Calculated results with some random noise added

## monoclinic HfO2 in P21/c, complex of a single Y atom replacing Hf and the Zr_Hf substitutional defect at nearest-neighbour separation
approximate HSE06 results
complex binding energy, Y_Hf(0) + Zr_Hf(0) → Y_Hf–Zr_Hf(0): 0.01 eV

## 4H-SiC, S atom occupying a C site paired with Ti replacing a Si atom
approximate HSE06 results
binding energy of the complex formed via S_C(+2) + Ti_Si(0) → S_C–Ti_Si(+2): 1.14 eV